Q: What does ML-r²SCAN+rVV10 give for tetragonal SnCaN₂ in I4/mcm?
A: The G is 55 GPa.

Task: estimate the ML-r²SCAN+rVV10 result for Si22H18RhP2O10 in P-1.
Answer: G 11 GPa